Estimated by a model fitted to DFT

ML-HSE predicts that a Ga–H defect pair (Ga_O–H_i) in hexagonal La2O3 in P-3m1, No. 164 (remark: shallow levels aren't counted) has a transition level above valence band (+2/0) of 2.91 eV.